# Estimates from a network trained on simulations for real and hypothetical materials

| Crystal | Symmetry | System | Method | Remark | Result |
|---|---|---|---|---|---|
| HfMo3Mn8 | P3m1 | - | ML-r2SCAN | - | formation energy 0.02 eV/atom |
| chromium trioxide (CrO3) | P21/c | (110) slab | ML-r2SCAN+U+rVV10 | - | γ_surf 0.20 J m-2 |
| La8RhPd3Au3 | R-3m | - | ML-r2SCAN | - | plasma energy 2.84 eV |
| langasite-type SNGS | - | - | ML-GW (G₀W₀@r2SCAN) | - | predicted E_g 6.37 eV |
| Ba2Zn2SeS5 | Pc | - | ML-HSE06 | - | predicted E_g 2.11 eV |
| PdGeO4 | C2/m | Cl incorporated on the O sublattice (ClO) | ML-DD-RSH-CAM | further charges may be stable | (0/+1) CTL above the VBM 2.55 eV |
| Ba4Pb2Ga3Ta3O18 | Imm2 | K incorporated on the Ba sublattice (KBa) | an ML model of the study of a defect (r2SCAN, against HSE06's band edges, with one trapped carrier's self-interaction removed) | further charges may be stable | mid-gap defect formation energy in the most favourable chemical-potential limit -0.48 eV |
| WB (001) [I41/amd]/ScAuSn (100) [F-43m] stack | - | - | ML-r2SCAN+rVV10 with HSE06 band edges | this method failed a lab check | electron Schottky barrier 0.24 eV |
| Li(110) on BaF2(110) (fluorite structure) | - | - | ML-r2SCAN+rVV10 | this method failed a lab check | interface separation energy 0.59 J m-2 |
| Na7InCl8 | P4/mmm | - | ML-r2SCAN+rVV10 | - | shear elastic modulus 15.4 GPa |
| BeAu/AlSb (001) contact | - | - | ML-r2SCAN | - | interfacial energy per unit area (γ_int) 0.64 J m-2 |
| Ag4BiB2SbS8 | I-4m2 | - | ML-r2SCAN+rVV10 | without LO-TO splitting | highest-frequency Γ mode without LO–TO splitting 679 1/cm |
| CaSc2O4 (100) [Pnma] grown on Ba2TiO4 (001) [P21/c], fit 2 | - | - | ML-r2SCAN+rVV10 | this method failed a lab check | work of separation per unit area 1.23 J m-2 |
| Rb7NaSi2Sn6 | I4/mmm | - | ML-r2SCAN | - | CBM effective mass 0.77 m_e |
| ZnPdF6 (11-20) [R-3]/CsO (013) [Immm] stack | - | - | ML-r2SCAN+rVV10 with HSE06 band edges | - | valence-band edge of the film above that of the substrate -2.61 eV |
| SrSnS3 | R-3 | - | ML-r2SCAN | - | effective mass (holes) 2.00 m_e |
| amorphous Sb30S26Te18Se26 | - | - | ML-r2SCAN+rVV10 | a learned potential made the glass | E-modulus 19.9 GPa |
| H2Ni3AlAs4 | P-4m2 | - | ML-r2SCAN | - | plasma energy 3.87 eV |
| CaCl2·2H2O | C2/m | - | ML-r2SCAN+rVV10 | - | CBM effective mass 0.46 m_e |
| Y3Tc3Si2 | Pnma | - | ML-PBEsol | - | bulk resistivity at room temperature 145 uOhm cm |
| amorphous SiO2–HfO2 dielectric stack incorporating a layer of Na–Ra–O with cation fractions of 75% Na and 25% Ra | - | - | ML-r2SCAN | a learned potential made the glass; this method failed a lab check; the HfO2 is largely crystalline | shift in threshold voltage -1.593 V |
| Cu2SnTe3 (010) [Imm2]/ZrO2 (11-1) [P21/c] stack | - | - | ML-r2SCAN+rVV10 with HSE06 band edges | this method failed a lab check | electron Schottky barrier 1.68 eV |
| TaRu/AlGaSb2 (001) contact | - | - | ML-r2SCAN with HSE06 band edges | this method failed a lab check | electron Schottky barrier 0.50 eV |
| Ti10Os2Pt3C10 | Pmma | - | ML-r2SCAN | - | shear elastic modulus 153 GPa |